Surrogate-model predictions

{"compound": "HfZrO4", "space_group": "Pc", "system": "Zn on Zr's site next to a vacancy of Zr, an ordered alloy", "method": "estimated hybrid DFT (HSE06)", "remark": "shallow levels aren't counted", "(4−/6−) transition level above the valence band [eV]": 2.37}
{"compound": "tetragonal SrTiO₃", "system": "Zn–Ca defect pair (Zn_Sr–Ca_Ti)", "method": "estimated hybrid DFT (HSE06)", "remark": "shallow levels aren't counted", "(0/2−) transition level below the conduction band [eV]": 2.4}
{"compound": "zircon-type ZrSiO₄", "system": "Be–La defect pair (Beᵢ–La_Zr)", "method": "ML-hybrid DFT (HSE06)", "binding energy of the complex for p-type limit, EF = Ev (positive means attraction) [eV]": 0.32}
{"compound": "hexagonal Ga1 N1", "space_group": "P6₃mc, hexagonal", "system": "migration of the Zr_Ga–V_Ga pair, wurtzite, -2 charge state", "method": "ML-estimated hybrid DFT (HSE06)", "migration barrier [eV]": 2.5}